Estimates, from a fitted model

# ML-estimated total thermal conductivity [W/(m K)]; ML-estimated melting point [K]
Cd₆Ag₂GeTe₆S₃: 0.57 1094
Rb₀.₈₅₅₆Na₀.₀₇₄₄Mo₃Se₃: 1.7 1281
CoOsAs: 7.6 1464
cubic KCaF₃: 4.4 1412
Zn₀.₈₄Be₀.₀₃₂Mn₀.₀₀₈Mg₀.₁₂Se: 3.9 1557
Mg₂Si₀.₅Ge₀.₅: 4.1 1338
half-Heusler TiSbPt: 4.7 1650
SbTa4S8: 2.3 1645